Estimated by a model fitted to DFT

Calculations on a rhenium substitutional on hafnium paired with an arsenic substitutional on oxygen in ordered Hf<sub>0.5</sub>Zr<sub>0.5</sub>O<sub>2</sub> in #7 (ordered alloy) with ML-estimated hybrid DFT (HSE06) (remark: shallow levels aren't counted) yield a (−1/−2) double acceptor level above the valence band of 4.6 eV. Calculations on a titanium substitutional on gallium paired with a sulfur substitutional on nitrogen in GaN with ML-predicted hybrid DFT (HSE06) yield an E<sub>bind</sub> (energy released on pairing) for neutral pair from neutral constituents of 0.29 eV. With ML-hybrid DFT (HSE06), we obtain for C<sub>i</sub> migration in Si<sub>3</sub>N<sub>4</sub> in #176 (β-phase, doubly negative) a migration barrier of 1.07 eV. Calculations on a scandium substitutional on hafnium paired with a beryllium substitutional on hafnium in m-HfO<sub>2</sub> with ML-estimated hybrid DFT (HSE06) yield an E<sub>bind</sub> (energy released on pairing) for Be<sub>Hf</sub>′′ + Sc<sub>Hf</sub>′ -> (Be<sub>Hf</sub>–Sc<sub>Hf</sub>)′′′ of -0.24 eV. With ML-estimated hybrid DFT (HSE06), we obtain for Be on Ti's site next to interstitial Cu in tetragonal SrTiO3 in I4/mcm an E<sub>bind</sub> (energy released on pairing) for Fermi level at the host's own trapped hole's level of 0.82 eV. Calculations on a phosphorus substitutional on silicon paired with a gold substitutional on silicon in 4H-SiC with estimated hybrid DFT (HSE06) yield an E<sub>bind</sub> (energy released on pairing) for Au<sub>Si</sub>′′ + P<sub>Si</sub><sup>•</sup> -> (Au<sub>Si</sub>–P<sub>Si</sub>)′ of 1.07 eV. Calculations on a nitrogen interstitial paired with sulfur at a substitutional site in Ge with estimated hybrid DFT (HSE06) yield an E<sub>bind</sub> (energy released on pairing) for neutral pair from neutral constituents of 1.42 eV. Calculations on Cl<sub>i</sub> migration in InP (triply positive) with estimated DFT (r2SCAN) yield a migration barrier of 1.55 eV. Calculations on S on O's site next to a vacancy of Ge in alpha-quartz GeO2 in P3121 with ML-hybrid DFT (HSE06) yield an E<sub>bind</sub> (energy released on pairing) for neutral pair from neutral constituents of 4.75 eV. Calculations on Pd<sub>i</sub> migration in GaAs (net charge 0) with ML-estimated DFT (r2SCAN) yield a migration barrier of 0.36 eV. With surrogate hybrid DFT (HSE06), we obtain for Ge on In's site next to interstitial O in InGaZnO4 in P2/m (an ordered alloy) an E<sub>bind</sub> (energy released on pairing) for Ge<sub>In</sub><sup>•</sup> + O<sub>i</sub>′′ -> (Ge<sub>In</sub>–O<sub>i</sub>)′ of 0.85 eV. With ML-estimated hybrid DFT (HSE06), we obtain for a beryllium interstitial paired with a carbon substitutional on zinc in ZnO (remark: shallow levels aren't counted) a (+1/0) donor level above the valence band of 2.27 eV. With ML-predicted hybrid DFT (HSE06), we obtain for Lu<sub>i</sub> migration in ZnS in #216 (zinc-blende, triply positive) a migration barrier of 1.44 eV. Calculations on Cr<sub>i</sub> migration in ZrO<sub>2</sub> in #14 (monoclinic, net charge +6) with ML-DFT (r2SCAN) yield a migration barrier of 2.05 eV. Calculations on a gallium substitutional on silicon paired with a copper substitutional on silicon in alpha-quartz SiO<sub>2</sub> with ML-estimated hybrid DFT (HSE06) (remark: shallow levels aren't counted) yield a (0/−1) acceptor level above the valence band of 1.59 eV. With ML-hybrid DFT (HSE06), we obtain for an oxygen interstitial paired with a sodium substitutional on indium in CuAu-I ordered In<sub>0.5</sub>Ga<sub>0.5</sub>As (ordered alloy) an E<sub>bind</sub> (energy released on pairing) for Na<sub>In</sub>′ + O<sub>i</sub><sup>×</sup> -> (Na<sub>In</sub>–O<sub>i</sub>)′ of 0.51 eV. Calculations on Sc<sub>i</sub> migration in Al<sub>2</sub>O<sub>3</sub> in #167 (corundum, singly positive) with ML-predicted hybrid DFT (HSE06) yield a migration barrier of 2.53 eV. With ML-hybrid DFT (HSE06), we obtain for the magnesium vacancy paired with a niobium substitutional on magnesium in MgO (remark: shallow levels aren't counted) a (0/−1) acceptor level above the valence band of 4.55 eV. With ML-estimated DFT (r2SCAN), we obtain for P migration by the vacancy mechanism in TaC in Fm-3m (rock-salt, on Ta's site, paired with a vacancy of Ta) a migration barrier of 4.53 eV. With ML-predicted hybrid DFT (HSE06), we obtain for a carbon interstitial paired with a fluorine substitutional on germanium in zincblende Si<sub>0.5</sub>Ge<sub>0.5</sub> (ordered alloy) an E<sub>bind</sub> (energy released on pairing) for F<sub>Ge</sub>′ + C<sub>i</sub><sup>×</sup> -> (F<sub>Ge</sub>–C<sub>i</sub>)′ of 3.02 eV. With surrogate hybrid DFT (HSE06), we obtain for a manganese interstitial paired with a silver substitutional on aluminum in AlN an E<sub>bind</sub> (energy released on pairing) for E<sub>F</sub> at the CBM of 0.55 eV. With surrogate DFT (r2SCAN), we obtain for Re<sub>i</sub> migration in CaF<sub>2</sub> in #225 (fluorite-type, singly positive) a migration barrier of 1.93 eV. With estimated hybrid DFT (HSE06), we obtain for Be on Sn's site next to Cd on Sn's site in α-SnO in P4/nmm an E<sub>bind</sub> (energy released on pairing) for E<sub>F</sub> at the VBM of 0.31 eV. Calculations on a lithium substitutional on molybdenum paired with a lanthanum substitutional on molybdenum in molybdenite (MoS<sub>2</sub>) in #194 with ML-predicted hybrid DFT (HSE06) yield an E<sub>bind</sub> (energy released on pairing) for La<sub>Mo</sub>′ + Li<sub>Mo</sub>′ -> (La<sub>Mo</sub>–Li<sub>Mo</sub>)′′ of 1.01 eV.